{"compound": "SrIn12Ga", "space_group": "P6222", "method": "ML-r2SCAN meta-GGA", "highest plasma frequency [eV]": 5.4}
{"compound": "Al2HfPa", "space_group": "R3m", "method": "ML-r2SCAN meta-GGA", "highest plasma frequency [eV]": 3.5}
{"compound": "Ca5Au2Ga", "space_group": "I4/mcm", "method": "ML-r2SCAN meta-GGA", "highest plasma frequency [eV]": 2.7}
{"compound": "Zr2Bi", "space_group": "I4/mmm", "method": "ML-r2SCAN meta-GGA", "highest plasma frequency [eV]": 3.7}
{"compound": "Sr6Al10Pt12Au5", "space_group": "P21/m", "method": "ML-r2SCAN meta-GGA", "highest plasma frequency [eV]": 4.0}
{"compound": "Ti2Ag9Ga", "space_group": "P4/mmm", "method": "ML-r2SCAN meta-GGA", "highest plasma frequency [eV]": 3.9}
{"compound": "HfZrNbAg", "space_group": "P4mm", "method": "ML-r2SCAN meta-GGA", "highest plasma frequency [eV]": 5.0}
{"compound": "FeCo2Rh", "space_group": "Pmm2", "method": "ML-r2SCAN meta-GGA", "highest plasma frequency [eV]": 6.1}